amorphous Si85Ba15 oxynitride with 50% N
functional: ML-r2SCAN+rVV10
remark: a learned potential made the glass
density ρ: 3.26 g/cm3